Q: What does ML-r2SCAN with HSE06's shift give for non-crystalline hafnium tantalum niobium oxide (Ta/(Hf+Ta+Nb) = 0.23, Nb/(Hf+Ta+Nb) = 0.08) (remark: a learned potential made the glass; this method failed a lab check)?
A: The estimated optical band gap (Tauc) is 4.60 eV.

Q: What does ML-r²SCAN give for Na2SnS3 (space group Cmc21)?
A: The bulk elastic modulus is 25.6 GPa.